Properties predicted by machine learning for materials that may not exist (not simulated directly)

Calculations on Ra<sub>4</sub>Pa<sub>3</sub>O<sub>10</sub> [I4/mmm, tetragonal] with ML-r²SCAN yield a Debye temperature Θ<sub>D</sub> based on the mean phonon frequency ⟨ω⟩ of 418 K.
With ML-r²SCAN+rVV10, we obtain for CaAgBiSe<sub>3</sub> [P2<sub>1</sub>/m, monoclinic] a Debye temperature Θ<sub>D</sub> based on the mean phonon frequency ⟨ω⟩ of 212 K.
Calculations on NbAu<sub>5</sub>IO<sub>12</sub> [Pbcn, orthorhombic] with ML-r²SCAN yield a Debye temperature Θ<sub>D</sub> based on the mean phonon frequency ⟨ω⟩ of 641 K.
Calculations on Sr<sub>2</sub>CuO<sub>3</sub>F [P4/nmm, tetragonal] with ML-r²SCAN+U yield a Debye temperature Θ<sub>D</sub> based on the mean phonon frequency ⟨ω⟩ of 520 K.
With ML-r²SCAN+U, we obtain for Sr<sub>2</sub>ZrNbO<sub>8</sub> [C2/m, monoclinic] a Debye temperature Θ<sub>D</sub> based on the mean phonon frequency ⟨ω⟩ of 620 K.
Calculations on NiGeTeS [R3m, rhombohedral] with ML-r²SCAN+rVV10 yield a Debye temperature Θ<sub>D</sub> based on the mean phonon frequency ⟨ω⟩ of 338 K.
Calculations on Ag2NiO2 [C2] with ML-r²SCAN+U yield a Debye temperature Θ<sub>D</sub> based on the mean phonon frequency ⟨ω⟩ of 468 K.
Calculations on garnet-type Sr<sub>3</sub>Sc<sub>2</sub>Ge<sub>3</sub>O<sub>12</sub> with ML-r²SCAN yield a Debye temperature Θ<sub>D</sub> based on the mean phonon frequency ⟨ω⟩ of 697 K.
Calculations on Y<sub>2</sub>ScInSe<sub>6</sub> [R3, rhombohedral] with ML-r²SCAN yield a Debye temperature Θ<sub>D</sub> based on the mean phonon frequency ⟨ω⟩ of 259 K.
With ML-r²SCAN+rVV10, we obtain for BaCuPtSnSe<sub>4</sub> [C2, monoclinic] a Debye temperature Θ<sub>D</sub> based on the mean phonon frequency ⟨ω⟩ of 242 K.
With ML-r²SCAN+rVV10, we obtain for FrMnAs [P4/nmm] a Debye temperature Θ<sub>D</sub> based on the mean phonon frequency ⟨ω⟩ of 228 K.
With ML-r²SCAN+rVV10, we obtain for TaOIr<sub>2</sub> [C2/m, monoclinic] a Debye temperature Θ<sub>D</sub> based on the mean phonon frequency ⟨ω⟩ of 423 K.